Machine-learning estimates, not calculations

o-HfO2 [Pca21], La on Hf's site next to Lu on Hf's site / ML-predicted HSE06 / pair binding energy (La_Hf(+1) + Lu_Hf(+1) → La_Hf–Lu_Hf(+2)) 0.77 eV
hexagonal BN, nearest-neighbor pair of a Lu atom occupying a B site and La replacing a B atom / estimated HSE06 / binding energy (attraction positive) for La_B(+1) + Lu_B(0) → La_B–Lu_B(+1) 1.31 eV
α-Al2O3, substitutional boron on the aluminum sublattice next to substitutional germanium on the aluminum sublattice / ML-HSE06 / binding energy (attraction positive) for B_Al(-2) + Ge_Al(-1) → B_Al–Ge_Al(-3) 0.64 eV
monoclinic ZrO2 [P21/c], complex of Ta at a Zr site and interstitial Li / ML-HSE06 / defect-pair binding energy for Ta_Zr(0) + Li_i(0) → Ta_Zr–Li_i(0) 0.31 eV
wurtzite AlN, N_Al substitution beside Ga replacing an Al atom / ML-estimated HSE06 / binding energy (positive if they attract) (Ga_Al(0) + N_Al(+2) → Ga_Al–N_Al(+2)) 0.08 eV
4H-SiC [P63mc], nearest-neighbor pair of interstitial oxygen and substitutional indium on the carbon sublattice / surrogate HSE06 / binding energy associated with In_C(-1) + O_i(0) → In_C–O_i(-1) 0.43 eV
wurtzite GaN, complex of Sr at a Ga site and an extra, interstitial Ga atom / estimated HSE06 / binding energy of the neutral pair 3.54 eV
alpha-quartz SiO2, F_i-Li_i complex / ML-predicted HSE06 / binding energy evaluated at the conduction band's bottom -0.19 eV
zinc-blende GaAs [F-43m], interstitial Na atom as a nearest neighbour of Li at a site normally held by Ga / ML-HSE06 / neutral-state association energy 1.89 eV
2H-WSe2 [P63/mmc], Ti_W-V_Se pair / ML-predicted HSE06 / equilibrium binding energy at the valence band's top 0.38 eV
HfZrO4 [Pc], Al on Zr's site next to Re on Hf's site, an ordered alloy / ML-HSE06 / energy released by the reaction Al_Zr(-1) + Re_Hf(0) → Al_Zr–Re_Hf(-1) 0.09 eV
beta-Ga2O3 [C2/m], 1NN complex of the Ga_i defect with P occupying one Ga site / ML-predicted HSE06 / binding energy (positive if they attract) (P_Ga(+2) + Ga_i(+1) → P_Ga–Ga_i(+3)) 1.12 eV
bulk 2H-WS2, Al at a site normally held by W adjacent to the Sc-on-W substitution / estimated HSE06 / defect-pair binding energy for Al_W(-1) + Sc_W(-1) + h⁺ → Al_W–Sc_W(-1) 0.06 eV
bixbyite In2O3 [Ia-3], Cd substituting for In next to a Cu atom occupying an In site / ML-predicted HSE06 / charge-neutral pair binding energy 0.74 eV
diamond-cubic Ge [Fd-3m], nearest-neighbor pair of a N atom at an interstitial site and a B atom occupying a Ge site / estimated HSE06 / complex binding energy, B_Ge(-1) + N_i(+1) → B_Ge–N_i(0) 1.07 eV
hexagonal La2O3 [P-3m1], nearest-neighbour pair of Zr at a site normally held by La and an extra H atom between lattice sites / surrogate HSE06 / binding energy (positive if they attract) (Fermi level at the conduction band's bottom) 0.03 eV